Read every value below as a machine-learned estimate of what the stated method would give, not as a calculation or measurement. Some random noise has been added.

Entry for C substituting for Si at the interface that Si(001) forms with CaGe (CrB type) (remark: an idealized interface): estimated r2SCAN bulk-to-interface transfer energy (dopant energy at the best interface site minus that in the semiconductor) = 0.0 eV.
In the case of germanium containing one Al atom in an interstitial position attached to the AlV complex, the interstitial trapping energy (energy before capture minus energy after, neutral charge states throughout) from estimated HSE06 is about 4.6 eV.
System: one Al atom in an interstitial position next to Li substituting for Ca in CaF2; functional: estimated HSE06; pair dissociation energy (energy needed to split the neutral pair into isolated neutral defects): about 8.80 eV.
System: a single Ru interstitial in the interfacial region of amorphous Y2Zr2O7/Si3Ge(001) (remark: an idealized interface; a learned potential made the glass); functional: estimated r2SCAN; segregation energy: about -0.25 eV.
For a system consisting of Sn(100) bonded to molybdenum disilicide-type WSi2(001) with an amount of B equivalent to 3/4 ML in between (remark: this method has passed no lab check, and failed one on pairs that react), the estimated r2SCAN+rVV10 relaxed separation work (lower of the values for leaving the impurity on the film or on the substrate) is 1.32 J/m2.
Estimated HSE06 puts the overall cluster binding energy (all species neutral, positive when more stable than the fully separated parts) for a dopant-vacancy complex of composition In3PV in silicon at about 6.0 eV.
Question: For B at a site normally held by Si in the interfacial region of amorphous Sc0.9Hf0.1O1.55/Si(001) (remark: an idealized interface; a learned potential made the glass), what is the bulk-to-interface segregation energy in estimated r2SCAN? Answer: about -0.5 eV.
Estimated r2SCAN | the amorphous TiO2/Si(001) heterointerface hosting a single Sc interstitial (remark: an idealized interface; a learned potential made the glass) | dopant segregation energy (positive if the dopant prefers the semiconductor interior to every interface site) | about -3.51 eV
In the estimated r2SCAN description of C on the Si sublattice sitting between the K film and the Si(111) surface (remark: an idealized interface), the best-site segregation energy (interface minus semiconductor interior) is -0.83 eV.
[estimated HSE06] The binding energy (cost of moving the two defects far apart, all species neutral) for substitutional Sn on the Si site and an extra Mn atom between lattice sites in adjacent positions in the SiGe, ordered as zinc blende (the real alloy is random) lattice is 0.3 eV.
Based on estimated r2SCAN+rVV10, the relaxed work of separation (impurity left on the energetically preferred surface) for α-MoB-type WB(112) coated with Au(111), with 11.3 atoms/nm² of S at the boundary (remark: this method has passed no lab check, and failed one on pairs that react) is estimated at 0.50 J/m².
For reference, the estimated HSE06 neutral-pair binding energy for the nearest-neighbour configuration of Mg substituting for Zr and F at an interstitial site in HfZrO4 (Pc) is 0.9 eV.
Based on estimated HSE06, the pairing energy (isolated neutral defects minus neutral pair, positive if bound) for wurtzite BeO with the Ag_i defect sitting right next to Sc occupying one Be site is estimated at about 0.8 eV.
Q: What is the estimated HSE06 defect-pair binding energy (all species neutral, positive for attraction) for a pair of adjacent defects in Si (Fd-3m) comprising F at an interstitial site and an extra Au atom between lattice sites? A: 1.4 eV.
With exchange and correlation described by estimated HSE06, the neutral-pair binding energy for Si substituting for W as a nearest neighbour of N substituting for Se in monolayer WSe2 is about 0.6 eV.
Using estimated HSE06, we find that the pair binding energy (neutral charge states, negative if unbound) for the nearest-neighbour pair of the Cu_Si substitutional defect and the Ni_i defect in silicon is 1.7 eV.
Question: For a defect pair in Si (Fd-3m) with a single Cl interstitial next to an interstitial C atom, what is the pairing energy (isolated neutral defects minus neutral pair, positive if bound) in estimated HSE06? Answer: 0.8 eV.
